Estimates, from a fitted model

Columns: ML-estimated Debye temperature [K]; ML-estimated thermal conductivity [W m⁻¹ K⁻¹]; ML-estimated shear modulus G [gigapascals]
Ho4Bi3 = 190, 2.30, 32.2
Sr0.15Ba0.85F2 = 290, 3.19, 26.3
Mg3ScAs3 = 350, 3.95, 37.8
BeHfGe = 440, 26.9, 100
Al4.9Ga0.1Co2 = 600, 13.4, 84
La3Ga2 = 190, 1.56, 21.9
Gd0.98Eu0.01Tb0.01Al0.96Ga0.04O3 = 590, 5.2, 120
Os2TbB2C = 370, 19.7, 103
AgZrRbTe6Se9 = 170, 0.477, 13.0
CuSiPt (space group P63mc) = 290, 20.7, 54
MoTe0.9S1.1 = 260, 18.0, 34.8
Os5Ca2Si4 = 310, 12.5, 79
NiC3 = 690, 36.5, 97
Os2P = 360, 17.1, 120
Co2Rb3SbO6 = 270, 1.67, 22.8
SnS5 = 200, 2.16, 10.5
SrNbS2 = 350, 3.35, 49.5
CuZrSb = 320, 14.4, 57
BaMn2P0.1Sb1.9 = 210, 1.58, 21.9
Mn0.0798Ti0.7182Zr0.268Al0.934 = 470, 15.4, 67
CaAlSi3 = 450, 20.5, 40.8
cubic MoNb2Sc (space group Im-3m) = 300, 32.4, 46.0
Sn4Ba = 180, 9.4, 15.9
cubic Ni2O (space group Pn-3m) = 370, 22.3, 49.1
La5AlZn2 (space group I4/mcm) = 170, 3.77, 18.1
HfAu2Al0.8Tl0.2 = 160, 15.8, 28.2
Ni4YF = 390, 20.3, 61
BiVNi2 = 190, 11.2, 35.0
Pr0.5Lu0.5InO3 = 400, 3.83, 66
Al8CoY2 = 520, 29.6, 65
Ti0.5Mn2.66B2Rh4.5 (space group P4/mbm) = 390, 10.1, 89
MoH12C4S = 280, 3.16, 6.8